Machine-learning estimates, not calculations

R-3c ScBO3(10-14) on P3221 SiO2(10-10) by ML-r²SCAN+rVV10 → ideal work of separation 2.71 J/m²